NdNiB3O7 (Cmme), (221) surface | ML-r2SCAN+U (remark: 4f levels left out) | ionization potential: 6.32 eV
ZnBAlAs2Te (Pmn21), (010) surface | ML-DFT (r2SCAN) | ionization potential: 4.89 eV
Zn$_2$MnTe$_3$ (P3m1), (0001) surface plane | ML-r2SCAN+rVV10 | ionization potential: 5.45 eV
NaAlTeS (Cc), (130) surface plane | ML-r2SCAN+rVV10 | ionization potential: 5.29 eV
NaTbSe$_2$ (R$\bar{3}$m), (10$\bar{1}$4) surface plane | ML-DFT (r2SCAN) (remark: 4f levels left out) | ionization potential: 5.24 eV
Zn4Ga2O7 (P63/mmc), (10-10) surface | ML-DFT (r2SCAN) | ionization potential: 5.96 eV
Mg2P2O7 (C2/m), (100) surface | ML-DFT (r2SCAN) | ionization potential: 7.72 eV
SiSeTe (P2$_1$), (100) surface plane | ML-r2SCAN+rVV10 | ionization potential: 5.58 eV
RuAsP$_3$ (P1), (010) surface plane | ML-DFT (r2SCAN) | ionization potential: 5.24 eV
Rb$_2$Pu$_2$As$_7$P$_4$S$_7$ (C2/c), (010) surface plane | ML-r2SCAN+rVV10 | ionization potential: 4.56 eV
K4BiF (Cmcm), (111) surface | ML-DFT (r2SCAN) | ionization potential: 2.09 eV
Mg$_2$GeTe$_4$ (Pnma), (100) surface plane | ML-DFT (r2SCAN) | ionization potential: 5.67 eV